Note: every value here is a machine-learned estimate of the named method's result; none was calculated or measured. Some random noise has been added.

The value we adopt for the ML-r2SCAN solute segregation energy (energy with the dopant at its preferred interface site less that with it in the semiconductor) of Ta at an interstitial site at the interface of Ge(110) with an overlayer of ErSi (remark: an idealized interface) is -3.0 eV.
Turning to an interstitial Cu atom at an interface site in the Mo (bcc)/Si(110) stack (remark: an idealized interface), the ML-r2SCAN interfacial segregation energy amounts to about -1.6 eV.
The ML-r2SCAN number for the segregation energy (energy change on moving the dopant from inside the semiconductor to its most stable interface site) of C49-TiSi2 on SiGe(001) with Mg occupying one Si site at the interface (remark: an idealized interface) is -1.2 eV.
With the ML-r2SCAN functional, the segregation energy for an interstitial Al atom at the interface between NbGe2 (CrSi2 type) and Si(001) (remark: an idealized interface) works out to about -2.30 eV.
In the ML-r2SCAN description of a single C atom replacing Ge at the YSb/Ge(001) interface (remark: an idealized interface), the segregation energy (negative when the best interface site is more stable than a site inside the semiconductor) is -0.7 eV.
The predicted segregation energy for the Al_i defect located at the Ge(001)/V3Si (A15) boundary (remark: an idealized interface), using ML-r2SCAN, is -2.8 eV.
Estimated segregation energy (best interface site versus semiconductor bulk, negative values favour pile-up) for the YZn3 (relaxed from COD 2106397)/Si(110) heterointerface hosting an extra F atom between lattice sites (remark: an idealized interface) (ML-r2SCAN): about -1.96 eV.
The ML-r2SCAN data give the segregation energy (minimum dopant energy over interface sites minus its energy within the semiconductor) for amorphous Zr0.7La0.3O1.85 on Si(001) with Be at a site normally held by Si at the interface (remark: an idealized interface; a learned potential made the glass) as about -1.1 eV.
For the Pd_i defect at the junction of Zn and Ge(001) (remark: an idealized interface), ML-r2SCAN gives the bulk-to-interface segregation energy as -2.2 eV.
The value we adopt for the ML-r2SCAN interface segregation energy (referenced to the dopant inside the semiconductor, negative if the best interface site attracts it) of one O atom in an interstitial position at the junction of TaGe2 and Si(001) (remark: an idealized interface) is -0.4 eV.
For interstitial Ru at the buried interface of Pb-covered Si(110) (remark: an idealized interface), ML-r2SCAN gives the segregation energy (dopant energy at the best interface site minus that inside the semiconductor) as -1.6 eV.
Note on one Pd atom in an interstitial position at the boundary between Ge(001) and a film of VSi2 (remark: an idealized interface): segregation energy (minimum dopant energy over interface sites minus its energy within the semiconductor) with ML-r2SCAN is about -3.1 eV.
ML-r2SCAN segregation energy per dopant atom for Ni at an interstitial site at the plane of contact between ErSi (CrB type) and Ge(001) (remark: an idealized interface): -1.2 eV.
The ML-r2SCAN number for the bulk-to-interface transfer energy (dopant energy at the best interface site minus that in the semiconductor) of Na at an interstitial site located at the Ge(110)/La2Ni3 boundary (remark: an idealized interface) is about -0.40 eV.
With ML-r2SCAN, the segregation energy (negative when the best interface site is more stable than a site inside the semiconductor) for LaSi2 on Ge(001) with Sb on a host lattice site at the interface (remark: an idealized interface) is -1.8 eV.
Within the ML-r2SCAN approximation, the solute segregation energy (energy with the dopant at its preferred interface site less that with it in the semiconductor) for an interstitial Au atom at the buried interface of HfOs-covered Si(110) (remark: an idealized interface) takes the value -2.8 eV.
